According to ML-r2SCAN+U, Cr<sub>2</sub>Fe<sub>3</sub>PdRhO<sub>10</sub> (space group P1) (300 K) has a heat-capacity-weighted anharmonic phonon linewidth as a percentage of frequency of 1.18.